# ML estimates for possibly hypothetical materials

crystal & symmetry & system & theory & remark & result \\
\hline
amorphous In0.8Tm0.2O1.5 on 4H-SiC & - & - & ML-r²SCAN with hybrid band edges & a learned potential made the glass; this method failed a lab check; 4f levels left out & conduction-band offset ΔE$_c$ (barrier for electrons) -1.85 eV \\
β-(In$_{0.125}$Ga$_{0.875}$)$_2$O$_3$/β-AlGaO$_3$ heterojunction, (010) orientation, at the in-plane lattice constant of β-In$_2$O$_3$ & - & - & an ML model of a dielectric-dependent hybrid+SOC & this method failed a lab check & VBO (first layer − the second layer) 0.00 eV \\
Mg2TiO4 & P4322 & O vacancy, in the growth that favours it most & ML-r²SCAN with HSE06 band edges & further charges may be stable & E$_{form}$ (E$_F$ at midgap) -0.54 eV \\
F solute in Al at 900 K & - & - & ML-r2SCAN & - & grain boundary segregation free energy -0.72 eV \\
CaAs$_2$O$_6$ & P$\bar{3}$1m & $\mathrm{V_{Ca}}$ center, at the chemical potential limit most favorable to the defect & ML-r²SCAN with HSE06 band edges & further charges may be stable & E$_{form}$ (E$_F$ at midgap) 2.56 eV \\
V(110) on SnO2(110) (rutile structure) & - & - & ML-r²SCAN+rVV10 with HSE06 band edges & - & Φ$_{Bn}$ -0.49 eV \\
monolayer PtSe2 on VN(100) & - & - & ML-r²SCAN+rVV10 & - & work per unit area to rigidly separate the interface 0.81 J/m2 \\
IrSn2 on CdTe(001) & - & - & ML-r²SCAN with HSE06 band edges & this method failed a lab check & Φ$_{Bn}$ 0.41 eV \\